crystal & space group & functional & remark & result \\
\hline
In$_4$Rh$_2$SrY & Immm & ML-r2SCAN & - & unscreened plasma frequency 3.74 eV \\
amorphous Zr42Si30Se28 & - & ML-r2SCAN & a learned potential made the glass & static relative permittivity ε$_r$ 18.7 \\
Au(111)/LiGaO$_2$(100) (β-NaFeO2 structure) stack & - & ML-r2SCAN+rVV10 with HSE06 band edges & - & n-SBH 2.41 eV \\
SrF$_2$(110)/orthorhombic perovskite BaTiO$_3$(100) heterojunction & - & ML-r2SCAN+rVV10 with HSE06 band edges & - & ΔE$_v$ (SrF$_2$ relative to BaTiO$_3$) -2.61 eV \\